Hf(0001)/single-layer WS₂
functional: ML-r²SCAN+rVV10
work per unit area to rigidly separate the interface: 2.6 J m-2

Ru(101̄0)/single-layer BiOCl
functional: ML-r²SCAN+rVV10
work per unit area to rigidly separate the interface: 0.7 J m-2

monolayer BiOCl on Ru(11-20)
functional: ML-r²SCAN+rVV10
work per unit area to rigidly separate the interface: 0.9 J m-2

Pt(111)/single-layer WSi₂N₄
functional: ML-r²SCAN+rVV10
work per unit area to rigidly separate the interface: 0.6 J m-2

Zr(0001)/single-layer TiS₃
functional: ML-r²SCAN+rVV10
work per unit area to rigidly separate the interface: 6.7 J m-2

monolayer WSSe (S side down) on ZrC(100)
functional: ML-r²SCAN+rVV10
work per unit area to rigidly separate the interface: 0.5 J m-2

NiSi₂(111)/single-layer ZrS₂
functional: ML-r²SCAN+rVV10
work per unit area to rigidly separate the interface: 0.7 J m-2

MoSi₂(110)/single-layer TiS₃
functional: ML-r²SCAN+rVV10
work per unit area to rigidly separate the interface: 1.7 J m-2

VSe₂/single-layer SnS
functional: ML-r²SCAN+rVV10
work per unit area to rigidly separate the interface: 0.4 J m-2

monolayer PbI2 on RhTe2
functional: ML-r²SCAN+rVV10
work per unit area to rigidly separate the interface: 0.2 J m-2

TaN(110)/single-layer GeS
functional: ML-r²SCAN+rVV10
work per unit area to rigidly separate the interface: 4.0 J m-2

ZrSiS/single-layer SnS
functional: ML-r²SCAN+rVV10
work per unit area to rigidly separate the interface: 0.4 J m-2

monolayer PtS2 on NiTe2
functional: ML-r²SCAN+rVV10
work per unit area to rigidly separate the interface: 0.3 J m-2

HfTe₂/single-layer WSe₂
functional: ML-r²SCAN+rVV10
work per unit area to rigidly separate the interface: 0.3 J m-2

ZrTe₂/single-layer PdSe₂
functional: ML-r²SCAN+rVV10
work per unit area to rigidly separate the interface: 0.3 J m-2

Sn(100)/single-layer Bi₂Se₃
functional: ML-r²SCAN+rVV10
work per unit area to rigidly separate the interface: 0.4 J m-2

NiSi₂(110)/single-layer MoSe₂
functional: ML-r²SCAN+rVV10
work per unit area to rigidly separate the interface: 0.4 J m-2

monolayer ZrNCl on NiSi2(110)
functional: ML-r²SCAN+rVV10
work per unit area to rigidly separate the interface: 0.3 J m-2

monolayer GeS on Pt(111)
functional: ML-r²SCAN+rVV10
work per unit area to rigidly separate the interface: 2.3 J m-2

Ag(111)/single-layer PtSe₂
functional: ML-r²SCAN+rVV10
work per unit area to rigidly separate the interface: 0.9 J m-2

monolayer ZrNCl on Pd(111)
functional: ML-r²SCAN+rVV10
work per unit area to rigidly separate the interface: 0.5 J m-2

monolayer MoSe2 on 1T-TaSe2
functional: ML-r²SCAN+rVV10
work per unit area to rigidly separate the interface: 0.3 J m-2

W(111)/single-layer GaSe
functional: ML-r²SCAN+rVV10
work per unit area to rigidly separate the interface: 3.7 J m-2

monolayer MoSSe (S side down) on Nb2CS2
functional: ML-r²SCAN+rVV10
work per unit area to rigidly separate the interface: 0.3 J m-2